Formula	Theory	Remark	Estimated Tauc gap [eV]
amorphous silicon magnesium oxynitride (Mg/(Si+Mg) = 0.31, N/(N+O) = 0.23)	ML-r²SCAN with HSE06's shift	a learned potential made the glass; this method failed a lab check	5.5
a-Sn0.34Sb0.27Se0.39	ML-r²SCAN with HSE06's shift	a learned potential made the glass; this method failed a lab check	0.4
amorphous Si96Y4 oxynitride with 15% N	ML-r²SCAN with HSE06's shift	a learned potential made the glass; this method failed a lab check	5.8
a-Ge0.2As0.32Sb0.17Se0.31	ML-r²SCAN with HSE06's shift	a learned potential made the glass; this method failed a lab check	0.7
amorphous silicon aluminum barium oxynitride (Al/(Si+Al+Ba) = 0.22, Ba/(Si+Al+Ba) = 0.16, N/(N+O) = 0.51)	ML-r²SCAN with HSE06's shift	a learned potential made the glass; this method failed a lab check	4.7
amorphous Si26Ga26Sb13Te35	ML-r²SCAN with HSE06's shift	a learned potential made the glass; this method failed a lab check	0.8
a-Si0.59B0.25Ti0.16O1.875	ML-r²SCAN with HSE06's shift	a learned potential made the glass; this method failed a lab check	5.0
amorphous zirconium aluminum lanthanum oxynitride (Al/(Zr+Al+La) = 0.26, La/(Zr+Al+La) = 0.07, N/(N+O) = 0.5)	ML-r²SCAN with HSE06's shift	a learned potential made the glass; this method failed a lab check	3.2
a-Sr0.51B0.49O1.245	ML-r²SCAN with HSE06's shift	a learned potential made the glass; this method failed a lab check	5.8
a-In0.63Sn0.27Zn0.1Ox	ML-r²SCAN with HSE06's shift	a learned potential made the glass; this method failed a lab check	2.0
amorphous Sn19Si16Ag7Se58	ML-r²SCAN with HSE06's shift	a learned potential made the glass; this method failed a lab check	1.5
a-Ta0.5Y0.09Se0.41	ML-r²SCAN with HSE06's shift	a learned potential made the glass; this method failed a lab check	2.5